Machine-learning estimates (not first-principles results):

Compound	Method	Remark	Threshold shift [V]
amorphous SiO2/HfO2 with a mixed-oxide dipole layer (50% Al, 50% Ga)	ML-DFT (r2SCAN)	a learned potential made the glass; this method failed a lab check; the HfO2 is largely crystalline	0.166
a-SiO2/a-HfO2 (oxide layer: 50% Li + 50% Sn, 3.6×10¹⁴ cations/cm²)	ML-DFT (r2SCAN)	a learned potential made the glass; this method failed a lab check; the HfO2 is largely crystalline	-0.470
amorphous SiO2/HfO2 with a mixed-oxide dipole layer (75% Mg, 25% Pm)	ML-DFT (r2SCAN)	a learned potential made the glass; this method failed a lab check; the HfO2 is largely crystalline	-0.413
amorphous SiO2/HfO2 with an oxide layer of 50% In and 50% Ti	ML-DFT (r2SCAN)	a learned potential made the glass; this method failed a lab check; the HfO2 is largely crystalline	-0.092
SmO_x-inserted amorphous SiO2/HfO2 at a cation dose of 3.6×10¹⁴ cm⁻²	ML-DFT (r2SCAN)	a learned potential made the glass; this method failed a lab check; the HfO2 is largely crystalline	-0.492
amorphous SiO2/HfO2 with an oxide layer of Ge, at 10.9×10¹⁴ cations/cm²	ML-DFT (r2SCAN)	a learned potential made the glass; this method failed a lab check; the HfO2 is largely crystalline	-0.060
amorphous SiO2/HfO2 with a mixed-oxide dipole layer (50% Ga, 50% La)	ML-DFT (r2SCAN)	a learned potential made the glass; this method failed a lab check; the HfO2 is largely crystalline	-0.357
amorphous SiO2/HfO2 with a mixed-oxide dipole layer (75% Ti, 25% Ca)	ML-DFT (r2SCAN)	a learned potential made the glass; this method failed a lab check; the HfO2 is largely crystalline	-0.266